Output of a DFT surrogate

Q: What does ML-r2SCAN give for Sc2Mn6V2Si14B5 (I4/mmm)?
A: The reflectance at 650 nm is 49.4 %.

Task: estimate the ML-r2SCAN result for Nb5Rh2V (I4/mmm).
Answer: reflectance at 650 nm 68.5 %

Q: What does ML-r2SCAN+rVV10 give for CaRhBi (P63mc)?
A: The reflectance at 650 nm is 43.0 %.

Task: estimate the ML-r2SCAN result for Zr3NbAgBPd15 (P4/mmm).
Answer: reflectance at 650 nm 60.1 %

Task: estimate the ML-r2SCAN result for Bi3Sb2Sc2W12Y (P4/mmm).
Answer: reflectance at 650 nm 53.0 %

Q: What does ML-r2SCAN give for Ru4YZr5 (P4/mmm)?
A: The reflectance at 650 nm is 55.2 %.

Q: What does ML-r2SCAN give for AgC2Ir2La2NbTi2 (P4/mmm)?
A: The reflectance at 650 nm is 50.1 %.

Task: estimate the ML-r2SCAN result for OsS3Se4Y8 (R-3m).
Answer: reflectance at 650 nm 35.3 %

Task: estimate the ML-r2SCAN result for As3BiCe2Pt4 (P-4m2).
Answer: reflectance at 650 nm 50.5 %

Task: estimate the ML-r2SCAN result for BaPtY2Zn (P4/nmm).
Answer: reflectance at 650 nm 57.3 %

Task: estimate the ML-r2SCAN result for Al3Ga4Ru (P4/mmm).
Answer: reflectance at 650 nm 67.3 %

Task: estimate the ML-r2SCAN result for AuAlSn (F-43m).
Answer: reflectance at 650 nm 53.4 %

Task: estimate the ML-r2SCAN result for La2SrTa6 (P6/mmm).
Answer: reflectance at 650 nm 57.1 %

Task: estimate the ML-r2SCAN result for AlMg4Sr2Zn3 (P-4m2).
Answer: reflectance at 650 nm 74.6 %

Task: estimate the ML-r2SCAN result for Rh9Ta2Ti (P4/mmm).
Answer: reflectance at 650 nm 59.0 %

Q: What does ML-r2SCAN give for Cu3RhSn4Sr2 (P-4m2)?
A: The reflectance at 650 nm is 65.7 %.

Task: estimate the ML-r2SCAN result for Ni2PdRhSc4 (R-3m).
Answer: reflectance at 650 nm 51.7 %

Q: What does ML-r2SCAN give for C15Pr12Re5 (P3m1)?
A: The reflectance at 650 nm is 43.1 %.

Task: estimate the ML-r2SCAN+rVV10 result for ordered InTe0.5Se0.5 (P4mm).
Answer: reflectance at 650 nm 33.3 %

Task: estimate the ML-r2SCAN result for CaErNb2O7Pb (I-42m).
Answer: reflectance at 650 nm 13.4 %

Task: estimate the ML-r2SCAN result for Sc4Rh3Sn (R-3m).
Answer: reflectance at 650 nm 45.3 %

Q: What does ML-r2SCAN+rVV10 give for Sb2SnTb (Amm2)?
A: The reflectance at 650 nm is 55.0 %.

Task: estimate the ML-r2SCAN result for As3Hf2Mn2Rh (P63/mmc).
Answer: reflectance at 650 nm 49.5 %

Q: What does ML-r2SCAN give for CuTi3Zn2 (P4/mmm)?
A: The reflectance at 650 nm is 49.9 %.

Q: What does ML-r2SCAN+rVV10 give for AsBaCoZn (P4/nmm)?
A: The reflectance at 650 nm is 56.6 %.

Task: estimate the ML-r2SCAN result for AgAlScV (F-43m).
Answer: reflectance at 650 nm 49.7 %

Q: What does ML-r2SCAN give for MgV4NiP3 (P-62m)?
A: The reflectance at 650 nm is 52.4 %.

Task: estimate the ML-r2SCAN result for Ho2Ru2Ga (Immm).
Answer: reflectance at 650 nm 54.8 %

Q: What does ML-r2SCAN give for Cr2P3SbSc4 (P63/mmc)?
A: The reflectance at 650 nm is 44.0 %.

Q: What does ML-r2SCAN give for Pt4SnY2 (C2/m)?
A: The reflectance at 650 nm is 53.0 %.

Q: What does ML-r2SCAN give for Ca3Cu4Ge4 (C2/m)?
A: The reflectance at 650 nm is 50.2 %.

Task: estimate the ML-r2SCAN result for C2CoHo (Amm2).
Answer: reflectance at 650 nm 37.5 %